Machine-learning estimates, not calculations

surrogate HSE06 gives the Zn_Si–Mn_i pair in diamond cubic Si (Fd-3m, No. 227) a binding energy E_b for (Zn_Si–Mn_i)^0 from Zn_Si^- + Mn_i^+ (energy cost of separating the pair) of 2.01 eV.

ML-HSE06 predicts that the Be_Si–Ge_Si pair in α-quartz O2Si has a binding energy E_b for E_F at the VBM (energy cost of separating the pair) of 0.29 eV.

estimated HSE06 gives Ca on Si's site next to interstitial Fe in Si2N2O (Cmc21) (remark: shallow levels aren't counted) a charge-state transition level (+/0) referenced to the VBM of 1.28 eV.

estimated HSE06 predicts that the Na_Hf–V_Hf pair in ferroelectric orthorhombic HfO2 has a binding energy E_b for (Na_Hf–V_Hf)^2- from Na_Hf^- + V_Hf^- (energy cost of separating the pair) of 1.36 eV.

ML-HSE06 predicts that the Mg_Ti–Mo_Ti pair in rutile (O2Ti) has a binding energy E_b for (Mg_Ti–Mo_Ti)^0 from Mg_Ti^2- + Mo_Ti^2+ (energy cost of separating the pair) of 0.33 eV.

ML-HSE06 predicts that Si on Zn's site next to Sr on Zn's site in zinc-blende ZnSe (F-43m) has a binding energy E_b for neutral pair from neutral constituents (energy cost of separating the pair) of 0.33 eV.

surrogate HSE06 gives the Ga_O–Cu_i pair in α-Al2O3 (R-3c, No. 167) a binding energy E_b for (Ga_O–Cu_i)^2+ from Ga_O^+ + Cu_i^+ (energy cost of separating the pair) of 0.7 eV.

ML-estimated HSE06 gives a defect pair of substitutional Mo on the C site and substitutional vanadium on the C site in 4H-CSi a binding energy E_b for (Mo_C–vanadium_C)^- from Mo_C^0 + vanadium_C^- (energy cost of separating the pair) of 0.68 eV.